At the ML-r2SCAN+U level, Cd2FeSbO6 [R3] (300 K) shows a lattice thermal conductivity κl in the absence of isotopic disorder of 5.9 W m⁻¹ K⁻¹. At the ML-r2SCAN meta-GGA level, Ta2WGa [P4/mmm] shows a plasma frequency of 4.19 eV. At the ML-r2SCAN+rVV10 level, RbKCaI4 [I4mm] shows an electron band mass of 0.53 mₑ. According to ML-HSE06 hybrid DFT, SiAsS3 [R-3] has a high-frequency relative permittivity of 5.89. At the ML-r2SCAN meta-GGA level, the (001) surface of LiB3C3N2 [Pnma] shows an IP of 3.02 eV. According to ML-r2SCAN with HSE06 band edges, V_S in LiAgAl2S4 [I-4] (under the most favorable growth conditions for the defect) (remark: further charges may be stable) has a defect formation energy at mid-gap of 2.41 eV. According to ML-r2SCAN+rVV10 with HSE06 band edges, the interface between Cu(001) and berlinite-structured GaPO4(01−12) has a ΦBn of 2.43 eV. At the ML-r2SCAN meta-GGA level, the Li2EuGdO4(310) surface [I4/m] shows an IP of 4.31 eV. At the ML-r2SCAN meta-GGA level, Y3Ni4Ga4 [Immm] shows a shear modulus μ of 33.9 GPa. According to ML-r2SCAN+rVV10, KReO4 [Cmcm] has an electron band mass of 3.5 mₑ. At the ML-r2SCAN meta-GGA level, BaSn2Sb2P2 [R-3m] shows a shear modulus μ of 27.3 GPa. At the ML-r2SCAN+rVV10 with HSE06 band edges level, cubic ZrO2(111) on top of GaP(110) shows a valence band offset (film relative to the substrate) of -2.70 eV. At the ML-r2SCAN meta-GGA level, amorphous SiO2/HfO2 with an oxide layer of 50% P and 50% Ti, at 10.9×10¹⁴ cations/cm² (remark: a learned potential made the glass; this method failed a lab check; the HfO2 is largely crystalline) shows a threshold voltage shift ΔVth of -0.310 V. At the ML-r2SCAN meta-GGA level, KNaRhF5 [C2/c] shows an electron band mass of 2.8 mₑ. At the ML-r2SCAN, quasi-harmonic to first order level, tetragonal tungsten bronze Sr3Nb5O15 shows a r²SCAN orientation-averaged coefficient of linear thermal expansion at 300 K of 7.6 ppm/°C. At the ML-r2SCAN+rVV10 level, Ir2Si [P-3m1] shows a predicted E_gap of 0.00 eV. At the ML-r2SCAN meta-GGA level, neutral V_Si in Zn9Si5 [P63/m] (silicon chemical potential at its upper limit) shows a formation enthalpy of 0.04 eV. According to ML-r2SCAN+U, Li2Ni4Si4O13 [P-1] has a ΔEf of -2.37 eV/atom. According to ML-r2SCAN meta-GGA, Th3Pd2Al7 [R-3m] has a ΔEf of -0.67 eV/atom. According to ML-r2SCAN meta-GGA, the Ce2Fe17H3(10-14) surface [R-3m] has a vacuum work function of 3.63 eV. At the ML-r2SCAN+rVV10 with HSE06 band edges level, the YSb(100)/SiB3(100) interface (remark: this method failed a lab check) shows a ΦBn of 0.84 eV. According to ML-r2SCAN+rVV10, the Pt(100)/single-layer Bi2Te3 contact has an unrelaxed interfacial cleavage energy of 2.55 J/m^2. At the ML-r2SCAN+rVV10 level, neutral V_Se in AgAlSe2 [I-42d] (selenium chemical potential at its upper limit) shows a formation enthalpy of 2.95 eV. According to ML-DFT (PBEsol), the TaPdAs(112) surface [Pnma] has a vacuum work function of 4.60 eV.